crystal & symmetry & case & theory & remark & result \\
\hline
gallium chromium nitride (Ga3CrN4) & No. 115 & (102) slab & ML-DFT (r2SCAN) & - & γ_surf 1.73 J m⁻² \\
hafnium titanium gallium nitride (Hf6TiGa2N4) & No. 62 & (001) slab & ML-RPBE & - & *OH adsorption energy ΔE from RPBE -1.31 eV \\
monolayer GaS/Zn(10-10) & - & - & ML-r2SCAN+rVV10 & - & unrelaxed work of adhesion 0.31 J m⁻² \\
amorphous Ge29Si6Te65 & - & - & ML-r2SCAN+D3 & a learned potential made the glass & predicted bandgap energy with band tails omitted 0.95 eV \\
lithium magnesium telluride (Li6MgTe4) & No. 63 & (001) slab & ML-DFT (PBEsol) & - & γ_surf 0.29 J m⁻² \\
YGa2 on 6H-SiC(0001) & - & - & ML-DFT (r2SCAN) & - & interfacial energy 1.73 J m⁻² \\
tantalum aluminum selenide (Ta2AlSe) & No. 194 & neutral Ta vacancy (V_Ta), Ta-rich conditions & ML-DFT (r2SCAN) & - & energy of formation 0.99 eV \\
bismuth magnesium iridium fluoride (BiMg3Ir8F48) & No. 1 & - & ML-r2SCAN+U+rVV10 & - & modulus of rigidity 14.4 GPa \\